Neural-network predictions for possibly hypothetical materials (not simulated directly).

According to ML-r2SCAN, Ti2NbIn2 (space group C2/m) has a B0 of 109 GPa. According to ML-r2SCAN, Mn8O13 (space group Cmc21) has a B0 of 151 GPa.